Surrogate-model predictions

According to estimated HSE06, an arsenic atom occupying a carbon site next to antimony replacing a silicon atom in 4H-SiC in P63mc has a binding energy (positive if they attract) (Fermi level at the conduction band's bottom) of -0.18 eV.
According to estimated HSE06, a nearest-neighbor pair of a Na atom occupying a Hf site and B at a Hf site in HfO2 in Pca21 has a pair binding energy at total charge -1 of 1.58 eV.
At the ML-HSE06 level, the 1NN complex of the S_N substitutional defect with the Li_i defect in wurtzite AlN in P63mc (remark: shallow levels aren't counted) shows a +1/0 charge-state transition energy above the VBM of 4.73 eV.
At the ML-predicted HSE06 level, Ga substituting for Al directly beside one W atom in place of a host Al atom in theta-Al2O3 (remark: shallow levels aren't counted) shows a transition level above valence band (0/-1) of 5.83 eV.
According to ML-HSE06, Ge on Ga's site next to Ta on Ga's site in alpha-GaN (remark: shallow levels aren't counted) has a +3/+2 level relative to the VBM of 2.04 eV.
At the ML-predicted HSE06 level, Ge on Cd's site next to Hf on Cd's site in zinc-blende CdTe (remark: shallow levels aren't counted) shows a transition level above valence band (+2/0) of 1.48 eV.
At the ML-HSE06 level, a complex of Mg in place of one Si atom and a V_Si vacancy in alpha-quartz SiO2 in P3221 (remark: shallow levels aren't counted) shows a +1/0 ionization level above the VBM of 1.05 eV.
According to ML-HSE06, substitutional Re on the Zr sublattice next to a H_i interstitial in monoclinic ZrO2 in P21/c (remark: shallow levels aren't counted) has a transition level above valence band (+1/0) of 3.73 eV.
According to ML-estimated HSE06, the H_i-Li_i complex in diamond cubic Si (remark: shallow levels aren't counted) has an energy of the +2/0 transition below the conduction band bottom of 1.05 eV.
According to surrogate HSE06, the Pd_C substitutional defect directly beside a single O atom replacing C in diamond (remark: shallow levels aren't counted) has a ε(0/-1) referenced to the valence band edge of 3.11 eV.
At the surrogate HSE06 level, Ti on In's site next to interstitial N in bixbyite In2O3 in Ia-3 (remark: shallow levels aren't counted) shows a ε(+3/+2) above the valence band maximum of 0.87 eV.